| Crystal | Theory | Remark | εs |
|---|---|---|---|
| amorphous silicon strontium oxynitride (Sr/(Si+Sr) = 0.07, N/(N+O) = 0.71) | ML-DFT-r2SCAN | a learned potential made the glass | 8.1 |
| amorphous Si60Ba29Al11 oxide | ML-DFT-r2SCAN | a learned potential made the glass | 8.0 |
| a-Y0.49Zr0.38Hf0.13O1.75 | ML-DFT-r2SCAN | a learned potential made the glass | 21.0 |
| a-Ni0.51Se0.49 | ML-DFT-r2SCAN | a learned potential made the glass | 16.2 |
| amorphous Ta57Zr26As17 oxide | ML-DFT-r2SCAN | a learned potential made the glass | 17.3 |
| a-In0.74Si0.18Zn0.08O1.55 | ML-DFT-r2SCAN | a learned potential made the glass | 13.7 |
| a-Ga0.77Zn0.13Zr0.1O1.48 | ML-DFT-r2SCAN | a learned potential made the glass | 12.6 |
| amorphous Al55Si20Zn14Hf11 oxide | ML-DFT-r2SCAN | a learned potential made the glass | 9.0 |
| amorphous Co44Al35Ca21 oxynitride with 28% N | ML-DFT-r2SCAN | a learned potential made the glass | 12.3 |
| amorphous Al87Si8Nb5 oxynitride with 25% N | ML-DFT-r2SCAN | a learned potential made the glass | 9.5 |
| a-La0.7Na0.3O1.2 | ML-DFT-r2SCAN | a learned potential made the glass | 21.4 |
| a-Se0.48Sb0.22Te0.2Ge0.1 | ML-DFT-r2SCAN | a learned potential made the glass | 21.1 |
| a-Ge0.43Si0.41P0.16O2.08 | ML-DFT-r2SCAN | a learned potential made the glass | 4.83 |
| amorphous B49H51 at 1.951 g/cm³ | ML-DFT-r2SCAN | a learned potential made the glass | 7.7 |
| a-Si0.54Al0.36B0.1O1.77 | ML-DFT-r2SCAN | a learned potential made the glass | 4.84 |
| amorphous lanthanum hafnium oxynitride (Hf/(La+Hf) = 0.08, N/(N+O) = 0.5) | ML-DFT-r2SCAN | a learned potential made the glass | 28.1 |